Machine-learning estimates, not calculations

Q: What does ML-estimated r2SCAN+rVV10 give for a film of Mo(110) on O-terminated delafossite-type PtCoO2(01−11) (remark: this method has passed no lab check, and failed one on pairs that react)?
A: The separation work is 3.81 J m⁻².

Task: estimate the ML-estimated r2SCAN+rVV10 result for Im-3m K(110)/Pca21 CoAsS(100) (remark: this method failed a lab check: work of separation).
Answer: ideal work of separation (W_sep) 1 J m⁻²

Task: estimate the ML-estimated r2SCAN+rVV10 result for I4/mmm Ca4P2O(001) on P63mc BeO(11-20).
Answer: ideal work of separation (W_sep) 0.73 J m⁻²

Task: estimate the ML-estimated r2SCAN+rVV10 result for P-4m2 InGaP2(100) [zincblende (110)]/I-42d MgGeAs2(001).
Answer: ideal work of separation (W_sep) 1.29 J m⁻²

Q: What does ML-estimated r2SCAN+rVV10 give for Pm-3m LuPd(110) on Fm-3m Rh(110)?
A: The ideal work of separation (W_sep) is 4.31 J m⁻².

Q: What does ML-estimated r2SCAN+rVV10 give for Fm-3m ThN(110) on P-31m Ta2N(10-10)?
A: The ideal work of separation (W_sep) is 3.59 J m⁻².

Task: estimate the ML-estimated r2SCAN+rVV10 result for a film of CuZn(110) on fluorite-type CdF2(111) (remark: this method failed a lab check: a work of adhesion's change between two substrates).
Answer: separation work 0.69 J m⁻²

Q: What does ML-estimated r2SCAN+rVV10 give for Pm-3m ZrRu(100)/P42/m PdS(100) (remark: this method failed a lab check: work of separation)?
A: The ideal work of separation (W_sep) is 4.16 J m⁻².

Q: What does ML-estimated r2SCAN+rVV10 give for R-3m PdCoO2(0001)/Fm-3m SnTe(111) (remark: this method failed a lab check: work of separation)?
A: The ideal work of separation (W_sep) is 2.76 J m⁻².

Task: estimate the ML-estimated r2SCAN+rVV10 result for Pmmn CuTe(001)/F-43m InP(100) (remark: this method failed a lab check: work of separation).
Answer: ideal work of separation (W_sep) 0.42 J m⁻²

Task: estimate the ML-estimated r2SCAN+rVV10 result for Pnma YF3(101) on P63mc CdBr2(0001) [4H polytype].
Answer: ideal work of separation (W_sep) 0.23 J m⁻²

Q: What does ML-estimated r2SCAN+rVV10 give for P63/mmc Ru2B3(10-11)/I4/mmm Bi2O2Se(112) (remark: this method failed a lab check: work of separation)?
A: The ideal work of separation (W_sep) is 1.47 J m⁻².

Q: What does ML-estimated r2SCAN+rVV10 give for Ga(010) on Y2Si2O7(111) (thortveitite structure) (remark: this method failed a lab check: a work of adhesion's change between two substrates)?
A: The separation work is 0.62 J m⁻².

Task: estimate the ML-estimated r2SCAN+rVV10 result for Cmcm TaB(111) on Pnma PtSi(101).
Answer: ideal work of separation (W_sep) 3.59 J m⁻²

Task: estimate the ML-estimated r2SCAN+rVV10 result for P-62m TaN(11-20)/Cmc21 MoP2(010).
Answer: ideal work of separation (W_sep) 1.25 J m⁻²

Task: estimate the ML-estimated r2SCAN+rVV10 result for I4/m Ba2CaWO6(101)/Pmc21 ScAlN2(100) [wurtzite (11-20)].
Answer: ideal work of separation (W_sep) 1.73 J m⁻²

Q: What does ML-estimated r2SCAN+rVV10 give for F-43m AlAs(110) on Cmcm TlI(001)?
A: The ideal work of separation (W_sep) is 0.55 J m⁻².

Task: estimate the ML-estimated r2SCAN+rVV10 result for P21/c Ba2TiO4(001) on P63mc PbI2(0001) [4H polytype].
Answer: ideal work of separation (W_sep) 0.34 J m⁻²

Q: What does ML-estimated r2SCAN+rVV10 give for P63/mmc InSe(0001)/Fm-3m Rb2O(111)?
A: The ideal work of separation (W_sep) is 0.33 J m⁻².

Task: estimate the ML-estimated r2SCAN+rVV10 result for I4/mmm TiAl3(001)/P213 PdGa(100).
Answer: ideal work of separation (W_sep) 2.85 J m⁻²

Task: estimate the ML-estimated r2SCAN+rVV10 result for P42/mnm MoO2(100) on Cmc21 Ge2ON2(110) (remark: this method failed a lab check: work of separation).
Answer: ideal work of separation (W_sep) 2 J m⁻²

Task: estimate the ML-estimated r2SCAN+rVV10 result for F-43m CdTe(100)/Fm-3m NiO(100).
Answer: ideal work of separation (W_sep) 0.64 J m⁻²

Q: What does ML-estimated r2SCAN+rVV10 give for Pm-3m YZn(110) on Fm-3m Al(100)?
A: The ideal work of separation (W_sep) is 2.32 J m⁻².

Q: What does ML-estimated r2SCAN+rVV10 give for Fm-3m Fe3Al(100)/Im-3m Ir3Ge7(100)?
A: The ideal work of separation (W_sep) is 3.32 J m⁻².

Q: What does ML-estimated r2SCAN+rVV10 give for P6/mmm TiB2(0001)/Fm-3m Co(100)?
A: The ideal work of separation (W_sep) is 5.6 J m⁻².

Q: What does ML-estimated r2SCAN+rVV10 give for P3121 Te(10-10)/P-3m1 MgI2(0001)?
A: The ideal work of separation (W_sep) is 0.18 J m⁻².

Q: What does ML-estimated r2SCAN+rVV10 give for I4/mmm NbGa3(101)/P-3m1 Mg3Sb2(0001) (remark: this method failed a lab check: work of separation)?
A: The ideal work of separation (W_sep) is 1.52 J m⁻².

Task: estimate the ML-estimated r2SCAN+rVV10 result for I4/mmm NbPd3(001)/F-43m GaP(100) (remark: this method failed a lab check: work of separation).
Answer: ideal work of separation (W_sep) 3.51 J m⁻²

Task: estimate the ML-estimated r2SCAN+rVV10 result for Pm-3m RuAl(100)/Pm-3m YbHg(111).
Answer: ideal work of separation (W_sep) 3.1 J m⁻²

Task: estimate the ML-estimated r2SCAN+rVV10 result for a film of Cu(111) on rutile-type SnO2(110) (remark: this method failed a lab check: a work of adhesion's change between two substrates).
Answer: separation work 1.73 J m⁻²

Q: What does ML-estimated r2SCAN+rVV10 give for Cmcm HfTe5(010)/I4/mmm Th2N2Te(101) (remark: this method failed a lab check: work of separation)?
A: The ideal work of separation (W_sep) is 0.52 J m⁻².

Task: estimate the ML-estimated r2SCAN+rVV10 result for Pnma CaZrO3(001)/P213 ZrOS(110).
Answer: ideal work of separation (W_sep) 1.88 J m⁻²